Surrogate-model predictions

compound; method; remark; result
HfC(100) on Ca(111); ML-predicted r2SCAN+rVV10; -; interface separation energy 1.73 J/m²
Fm-3m KBr(100) on P212121 Ag2SiO3(001); ML-predicted r2SCAN+rVV10; -; interface separation energy 0.57 J/m²
NbB(111) on TiAl(001); ML-predicted r2SCAN+rVV10; -; interface separation energy 5.16 J/m²
Mo2N(100) on AlTi4N3(0001); ML-predicted r2SCAN+rVV10; -; interface separation energy 4.74 J/m²
cubic TaN(100) on Co2B(101); ML-predicted r2SCAN+rVV10; -; interface separation energy 3.36 J/m²
PrN(100) on AlAs(100); ML-predicted r2SCAN+rVV10; -; interface separation energy 1.33 J/m²
Pm-3m SmRh(100) on Pm-3m Pd3Sn(111); ML-predicted r2SCAN+rVV10; -; interface separation energy 3.25 J/m²
PbS(110) on CuGaS2(110); ML-predicted r2SCAN+rVV10; -; interface separation energy 0.67 J/m²
Nb4O5(101) on Zr(0001); ML-predicted r2SCAN+rVV10; -; interface separation energy 3.48 J/m²
TaSe3(10-1) on LaYO3(110); ML-predicted r2SCAN+rVV10; this method failed a lab check: work of separation; interface separation energy 0.42 J/m²
Zr3Te(100) on LaCd(100); ML-predicted r2SCAN+rVV10; -; interface separation energy 2.35 J/m²
YOF(0001) on AgScSe2(0001); ML-predicted r2SCAN+rVV10; -; interface separation energy 0.52 J/m²
cubic ZrO2(111) on ZnPdF6(0001); ML-predicted r2SCAN+rVV10; -; interface separation energy 0.9 J/m²
Nb3Sn(111) on PrH2(111); ML-predicted r2SCAN+rVV10; -; interface separation energy 2.16 J/m²
LaSb(100) on HfB2(0001); ML-predicted r2SCAN+rVV10; -; interface separation energy 2.58 J/m²
Al(111)–NaTaO3(120) interface; ML-predicted r2SCAN+rVV10; this method failed a lab check: a work of adhesion's change between two substrates; work of interfacial separation per unit area 0.91 J/m²
Im-3m W(110) on Fm-3m HoTe(100); ML-predicted r2SCAN+rVV10; -; interface separation energy 2.2 J/m²
Pm-3m NdCd(110) on I-4 Zr3Te(100); ML-predicted r2SCAN+rVV10; -; interface separation energy 2.26 J/m²
BaTiF6(10-10) on CaWO4(001); ML-predicted r2SCAN+rVV10; -; interface separation energy 0.49 J/m²
FePt(001) on TaN(11-20) [P-6m2]; ML-predicted r2SCAN+rVV10; -; interface separation energy 4 J/m²
YN(100) on CdSnAs2(100); ML-predicted r2SCAN+rVV10; -; interface separation energy 0.43 J/m²
Fm-3m Li2Te(111) on F-43m BP(110); ML-predicted r2SCAN+rVV10; -; interface separation energy 0.41 J/m²
Sr2Nb5O9(001) on AcOBr(001); ML-predicted r2SCAN+rVV10; this method failed a lab check: work of separation; interface separation energy 0.61 J/m²
Li(110)–4H-type SiC(11−20) interface; ML-predicted r2SCAN+rVV10; this method failed its lab check; work of interfacial separation per unit area 2.43 J/m²
Ga(010) on Ti-ended PbTiO3(100) (tetragonal perovskite structure); ML-predicted r2SCAN+rVV10; this method failed a lab check: a work of adhesion's change between two substrates; work of interfacial separation per unit area 0.85 J/m²
Cmcm YGe(010) on P42/mnm GeO2(100); ML-predicted r2SCAN+rVV10; this method failed a lab check: work of separation; interface separation energy 2.45 J/m²
hexagonal NbN(10-10) on Sb(01-15); ML-predicted r2SCAN+rVV10; -; interface separation energy 0.42 J/m²
TiGe2(111) on NdPdBi(110); ML-predicted r2SCAN+rVV10; this method failed a lab check: work of separation; interface separation energy 1.64 J/m²
LaRh2(111) on ThNi2(0001); ML-predicted r2SCAN+rVV10; -; interface separation energy 3.2 J/m²
P42/n Zr3Ge(100) on Pm-3m VTc(100); ML-predicted r2SCAN+rVV10; -; interface separation energy 4.81 J/m²
RuO2(110) on TiW(100) [bcc (100)]; ML-predicted r2SCAN+rVV10; -; interface separation energy 6.27 J/m²
Y2C(0001) on RbHoS2(0001); ML-predicted r2SCAN+rVV10; this method failed a lab check: work of separation; interface separation energy 0.21 J/m²